{"compound": "Ca2HfTiO6", "space_group": "P4mm", "system": "O vacancy, in the growth that favours it most", "method": "ML-r2SCAN with HSE06 band edges", "remark": "further charges may be stable", "formation energy with the Fermi level at midgap [eV]": -2.11}
{"compound": "CsSr2UO5", "space_group": "Immm", "method": "ML-r2SCAN+U", "predicted energy band gap [eV]": 2.59}
{"compound": "amorphous Si61Te39", "method": "ML-r2SCAN+D3", "remark": "a learned potential made the glass", "predicted bandgap without tail states [eV]": 1.32}
{"compound": "Ru4 Ta1 Zr3", "space_group": "R-3m", "method": "ML-DFT-r2SCAN", "predicted energy band gap [eV]": 0.00}
{"compound": "(0001) Cr1 Na1 S2 surface", "space_group": "R-3m", "method": "ML-r2SCAN+rVV10", "ionization potential (IP) [eV]": 2.01}
{"compound": "amorphous Ga23S14Te63", "method": "ML-r2SCAN+D3", "remark": "a learned potential made the glass", "predicted bandgap without tail states [eV]": 1.02}
{"compound": "Cu15 Rh2 S20 V3", "space_group": "P3221", "method": "ML-DFT-r2SCAN", "bulk modulus B_0 [GPa]": 68}
{"compound": "Mn3 O12 Sn4 Zn1", "space_group": "Im-3", "method": "ML-DFT-HSE06", "high-frequency dielectric constant": 4.21}
{"compound": "Bi1 Gd1 O8 Sr4", "space_group": "P2/m", "method": "ML-DFT-r2SCAN", "hole eff. mass [m_e]": 3.3}
{"compound": "Mg3 Sb6 Se5 Y5 Zr1", "space_group": "C2", "method": "ML-r2SCAN+D4", "formation energy per atom [eV atom⁻¹]": -1.35}
{"compound": "Fd-3m Ge(111) on P213 FeSi(100)", "method": "ML-r2SCAN+rVV10 with HSE06 band edges", "band offset VBM(Ge) − VBM(FeSi) [eV]": 0.65}
{"compound": "Ag12 La1 Sc1 Y4", "space_group": "P6/mmm", "method": "ML-DFT-r2SCAN", "bulk modulus B_0 [GPa]": 74}
{"compound": "Bi5 Ga2 Sr4", "space_group": "P2/m", "method": "ML-r2SCAN+rVV10", "formation energy per atom [eV atom⁻¹]": -0.71}
{"compound": "hexagonal Ti(0001)/tetragonal PbTiO3(100) contact", "method": "ML-r2SCAN+rVV10 with HSE06 band edges", "remark": "this method failed a lab check", "φ_Bn [eV]": 0.15}
{"compound": "Mg4 Mo2 O21 Ti6", "space_group": "R-3m", "method": "ML-r2SCAN+U", "effective mass of electrons [m_e]": 3.5}
{"compound": "Ag1 Au2 Ba1 Sn1", "space_group": "I-4m2", "method": "ML-DFT-r2SCAN", "formation energy per atom [eV atom⁻¹]": -0.52}
{"compound": "cubic TiC(100)/orthorhombic BaGeO3(001) contact", "method": "ML-r2SCAN+rVV10 with HSE06 band edges", "remark": "this method failed a lab check", "φ_Bn [eV]": 1.04}
{"compound": "P2 Pt1 Si3", "space_group": "P1", "system": "C substituting for P", "method": "ML-r2SCAN with HSE06 band edges", "remark": "further charges may be stable", "charge-state transition level (-/0) referenced to the VBM [eV]": 0.00}
{"compound": "La1 Mg1 Nb1 O6 Sr1", "space_group": "I-4", "method": "ML-DFT-r2SCAN", "predicted energy band gap [eV]": 3.96}
{"compound": "bilayer LaSe3", "method": "ML-r2SCAN+rVV10", "remark": "this method failed a lab check", "work of separation W_sep [J/m^2]": 0.343}
{"compound": "tetragonal CuAlS2(110)/tetragonal Ba2ZrO4(110) stack", "method": "ML-r2SCAN+rVV10", "remark": "this method failed a lab check", "W_sep [J/m^2]": 1.28}
{"compound": "Ba2MnTiO6", "space_group": "R3m", "method": "ML-DFT-r2SCAN", "shear modulus [GPa]": 81}
{"compound": "(120) Bi1 Nb1 O3 surface", "space_group": "P21", "method": "ML-r2SCAN+rVV10", "work function [eV]": 3.99}
{"compound": "BaPt2S3", "space_group": "R-3m", "method": "ML-r2SCAN+rVV10", "effective mass of electrons [m_e]": 0.52}